Calculated results with some random noise added

* silicon, nearest-neighbour configuration of an interstitial H atom and the Te_Si substitutional defect: approximate HSE06 E_B (neutral) 2.19 eV
* bixbyite Sc2O3, vacancy of O next to a vacancy of Sc: approximate HSE06 (remark: the host may rearrange around v_O–v_Sc(+2)) binding energy associated with v_O(+2) + v_Sc(0) → v_O–v_Sc(+2) 1.76 eV
* 3C-SiC (F-43m), nearest-neighbor pair of interstitial H and Al on the Si site: approximate HSE06 (remark: Al_Si(0) may not be converged) binding energy, neutral complex from neutral partners 2.62 eV
* monoclinic ZrO2 (P21/c), nearest-neighbor pair of silicon in place of one zirconium atom and substitutional aluminum on the zirconium sublattice: approximate HSE06 binding energy (attraction positive) for Al_Zr(0) + Si_Zr(0) → Al_Zr–Si_Zr(0) 0.79 eV
* monoclinic HfO2, magnesium atom occupying a hafnium site paired with a missing oxygen atom: approximate HSE06 (remark: the host may rearrange around Mg_Hf–v_O(+2); the host may rearrange around Mg_Hf(+2)) pair binding energy for a Fermi level at the host's own trapped hole's level 0.92 eV
* bixbyite Y2O3, empty O lattice site immediately neighbouring Zr on the Y sublattice: approximate HSE06 binding energy (positive if they attract) (Zr_Y(-1) + v_O(-1) → Zr_Y–v_O(-2)) 0.11 eV
* bixbyite In2O3, Ga_In-H_i pair: approximate HSE06 binding energy (Fermi level at mid-gap) 0.14 eV
* α-SnO (P4/nmm), K on Sn's site next to interstitial H: approximate HSE06 binding energy of the pair in charge state 0 0.62 eV